{"compound": "Bi3Au2O5F9", "space_group": "P3m1", "method": "ML-r²SCAN+rVV10", "hole mass [m_e]": 5}
{"compound": "BaSr(SeO3)2", "space_group": "R-3", "method": "ML-DFT-r2SCAN", "hole mass [m_e]": 3.2}
{"compound": "In3SnCl5", "space_group": "#19", "method": "ML-r²SCAN+rVV10", "hole mass [m_e]": 1.5}
{"compound": "Ra4Ge3TiO12", "space_group": "#123", "system": "carriers: holes", "method": "ML-HSE06 with spin-orbit coupling where it matters, averaged at 300 K, over all directions", "mean hole mass in HSE06 [mₑ]": 1.7}
{"compound": "Na2Sr3LiIn3Sb6", "space_group": "#119", "method": "ML-r²SCAN+rVV10", "hole mass [m_e]": 0.3}
{"compound": "Cs3Th2P5S18", "space_group": "#51", "method": "ML-r²SCAN+rVV10", "hole mass [m_e]": 3}
{"compound": "potassium aluminate (KAlO2)", "space_group": "#11", "method": "ML-r²SCAN+U", "hole mass [m_e]": 2.9}
{"compound": "KCaVO4", "space_group": "P21/c", "method": "ML-DFT-r2SCAN", "hole mass [m_e]": 8}
{"compound": "MnZnInSbSe5", "space_group": "#2", "method": "ML-r²SCAN+rVV10", "hole mass [m_e]": 1.1}
{"compound": "TaCd2Bi3O8F2", "space_group": "#15", "method": "ML-DFT-r2SCAN", "hole mass [m_e]": 4}
{"compound": "HfPS6", "space_group": "#6", "method": "ML-r²SCAN+rVV10", "hole mass [m_e]": 1.8}
{"compound": "PH19C3Se6O7", "space_group": "#1", "method": "ML-r²SCAN+rVV10", "hole mass [m_e]": 2.9}
{"compound": "MgCd2O3", "space_group": "#9", "method": "ML-DFT-r2SCAN", "hole mass [m_e]": 2.2}
{"compound": "Cs4V2O7", "space_group": "#12", "method": "ML-DFT-r2SCAN", "hole mass [m_e]": 11}
{"compound": "Tl2NpBr2Cl4", "space_group": "#139", "method": "ML-r²SCAN+rVV10", "hole mass [m_e]": 5}
{"compound": "CsSr4YAs4", "space_group": "#14", "method": "ML-r²SCAN+rVV10", "hole mass [m_e]": 2.2}